Surrogate-model predictions

| crystal | space group | case | method | remark | transition level ε(2+/+) measured down from the CBM [eV] |
|---|---|---|---|---|---|
| 4H-SiC | P6₃mc, #186 | P dopant on a C site next to an interstitial Ni atom | ML-predicted HSE06 | shallow levels aren't counted | 2.61 |